# Neural-network predictions for real and hypothetical materials

* Br1 H13 N22 O3 in P-1: ML-r²SCAN+rVV10 mh* 16 mₑ
* Ba6 Mg1 Mn1 S7 in Cm: ML-r2SCAN mh* 4 mₑ
* SnHgGe4F12 in P1: ML-r²SCAN+rVV10 mh* 4 mₑ
* PbZn3(P2O7)2 in P21/c: ML-r²SCAN+U mh* 6 mₑ